# Learned estimates of DFT results for materials that may not exist (not first-principles results)

[ML-r2SCAN with HSE06 band edges] MgAg/3C-SiC(110) (remark: this method failed a lab check): n-type SBH = 0.74 eV
[ML-r2SCAN with HSE06 band edges] YNi3/In2AsP(110) (remark: this method failed a lab check): n-type SBH = -0.22 eV
[ML-r2SCAN with HSE06 band edges] Nb3Au2/BeTe(001) (remark: this method failed a lab check): n-type SBH = 1.87 eV
[ML-r2SCAN with HSE06 band edges] La5Si3 on AlGaSb2(001) (remark: this method failed a lab check): n-type SBH = 0.14 eV
[ML-r2SCAN with HSE06 band edges] HfMo2 on Si(111) (remark: this method failed a lab check): n-type SBH = 0.33 eV
[ML-r2SCAN with HSE06 band edges] YZn3/ZnO(10-10) (remark: this method failed a lab check): n-type SBH = -0.38 eV
[ML-r2SCAN with HSE06 band edges] Ni3Sn4/InAs(001) (remark: this method failed a lab check): n-type SBH = -0.34 eV
[ML-r2SCAN with HSE06 band edges] Ag3Sb/AlN(000-1) (remark: this method failed a lab check): n-type SBH = 3.91 eV